Task: estimate the ML-r²SCAN+rVV10 result for BaGaBi5Sb [P4/mmm].
Answer: K0 44 GPa

Task: estimate the ML model of a dielectric-dependent hybrid+SOC result for the PbSnO3/Pb0.5Ba0.5SnO3 heterojunction on a (001) BaSnO3 substrate (remark: this method failed a lab check).
Answer: CBM of the second layer relative to the first layer -0.5 eV

Q: What does ML-r2SCAN meta-GGA give for the (211) surface of TiMo2Re [Fm-3m]?
A: The surface energy σ is 3.3 J/m^2.

Q: What does ML-r2SCAN meta-GGA give for Rh3Sn2Ge [P-6]?
A: The K0 is 152 GPa.

Task: estimate the ML-r2SCAN meta-GGA result for BaMnF [R-3m].
Answer: predicted E_gap 0.0 eV

Task: estimate the ML-r2SCAN meta-GGA result for KLa2Sb3O11 [Pn-3].
Answer: elastic shear modulus 59 GPa

Task: estimate the ML-r2SCAN meta-GGA result for the (111) surface of OCu2Au5 [P4/mmm].
Answer: surface energy σ 0.8 J/m^2

Task: estimate the ML-HSE06 hybrid DFT result for the (100) surface of RbNaScF5 [C2/c] (from the bulk band edges).
Answer: valence band maximum below the vacuum level 9.0 eV

Q: What does an ML model of the study of a defect (r²SCAN, against HSE06's band edges, with one trapped carrier's self-interaction removed) give for a cobalt-on-gallium substitution (Co_Ga) in RbGaO2 [Pbca] (remark: further charges may be stable)?
A: The ΔHf of the defect at EF = E_VBM + Eg/2 in its most favorable growth limit is 0.3 eV.

Q: What does ML-r2SCAN meta-GGA give for Ag2CoN [P21/c]?
A: The elastic shear modulus is 33 GPa.

Task: estimate the ML-HSE06 hybrid DFT result for La4Y4Al7RhO24 [P-1].
Answer: predicted E_gap 4.1 eV

Task: estimate the ML model of a dielectric-dependent hybrid+SOC result for Ba0.5Ca0.5ZrO3/La0.5Bi0.5In0.5Y0.5O3 on LaGa0.25Sc0.75O3(001) (remark: this method failed a lab check).
Answer: CBM of the second layer relative to the first layer -0.1 eV

Task: estimate the ML-r2SCAN meta-GGA result for non-crystalline Si0.78Na0.12Ba0.1O1.72 (remark: a learned potential made the glass).
Answer: static dielectric constant 5.6

Q: What does ML-r2SCAN meta-GGA give for Ca2Ni4Ga3As [P-4m2]?
A: The elastic shear modulus is 32 GPa.

Q: What does ML-r2SCAN meta-GGA give for amorphous ZnO-In₂O₃-ZrO₂ (28.7 mol% ZrO₂ and 19.8 mol% In₂O₃, balance ZnO) (remark: a learned potential made the glass)?
A: The static dielectric constant is 17.

Task: estimate the ML-r2SCAN meta-GGA result for WPd [R-3m].
Answer: K0 263 GPa

Task: estimate the ML-r²SCAN+U result for BaCoO2F [Cmcm].
Answer: mh* 6 m₀

Task: estimate the ML-r2SCAN meta-GGA result for the (100) surface of CaIn2O4 [Pnma].
Answer: valence band maximum below the vacuum level 4.8 eV

Q: What does ML-HSE06+SOC give for the In0.3125Ga0.6875As0.25Sb0.75/Al0.8125In0.1875Sb heterojunction on a (001) AlAs0.375Sb0.625 substrate (remark: this method failed a lab check)?
A: The VBM of the first layer relative to the second layer is 0.2 eV.

Q: What does ML-r2SCAN meta-GGA give for TbRhIn5 [P4/mmm]?
A: The free-carrier plasma frequency is 5.0 eV.

Task: estimate the ML-r2SCAN meta-GGA result for BaZn2Sn2O7 [I4/mmm].
Answer: high-frequency dielectric constant ε∞ (r2SCAN) 4.3

Q: What does ML-r2SCAN meta-GGA give for the a-SiO2/a-HfO2 interface with Sn–Ta oxide interlayer (cation ratio 75:25) (remark: a learned potential made the glass; this method failed a lab check; the HfO2 is largely crystalline)?
A: The ΔVth is -0.09 V.

Q: What does ML-r²SCAN+rVV10 give for YSbSe [Pnma]?
A: The conduction-band effective mass is 0.26 m₀.

Task: estimate the ML-r2SCAN meta-GGA result for SrZnBeO3 [Cc].
Answer: elastic shear modulus 54 GPa

Task: estimate the ML-DFT (PBEsol) result for Tl7AgTe [P-6m2].
Answer: resistivity ρ at 300 K 49 micro-ohm cm

Task: estimate the ML-r²SCAN+rVV10 result for VN(110) with a Co(0001) overlayer (remark: this method failed a lab check).
Answer: interfacial work of separation 3.6 J/m^2

Task: estimate the ML-HSE06 on a learned potential's paths result for chromium diffusion via vacancies in Li3FeCr2O6 [C2/m] (ion charge: 2, path: the easiest).
Answer: activation barrier for hopping 2.3 eV

Task: estimate the ML-r2SCAN meta-GGA result for non-crystalline B0.55Si0.35Y0.1O1.675 (remark: a learned potential made the glass).
Answer: static dielectric constant 4.9

Q: What does ML-r2SCAN meta-GGA give for Hf2Ru2Ba [P4/mbm]?
A: The predicted E_gap is 0.0 eV.

Task: estimate the ML-r2SCAN meta-GGA result for amorphous Sb96Al4 oxynitride with 39% N (remark: a learned potential made the glass).
Answer: predicted Eg (with band tails) 1.9 eV

Task: estimate the ML-r²SCAN+U and HSE06 result for CuPoF6 [P-1].
Answer: εs 11

Task: estimate the ML-r2SCAN meta-GGA result for the (001) surface of Ba3Y3Ga2W4 [C2/m].
Answer: surface energy σ 0.3 J/m^2